| Formula | Space group | Method | Remark | Highest zone-center phonon [cm⁻¹] |
|---|---|---|---|---|
| CdGeRuO5 | C2/c | ML-r2SCAN | without LO-TO splitting | 828 |
| Mn4Co3O14 | P2 | ML-r2SCAN | without LO-TO splitting | 732 |
| MnCs4Te4 | I-42m | ML-r²SCAN+rVV10 | without LO-TO splitting | 205 |
| NiLa2SiO6 | R-3 | ML-PBE0 | without LO-TO splitting | 780 |